Surrogate-model predictions

formula, symmetry, system, method, binding energy at E_F = mid-gap [eV]
diamond-cubic Ge, Fd-3m, N on Ge's site next to interstitial K, ML-HSE06, 1.01